orthorhombic Ga<sub>4</sub>PdSn (Cmcm, no. 63) by ML-r2SCAN -> elastic constant C<sub>33</sub> 111 GPa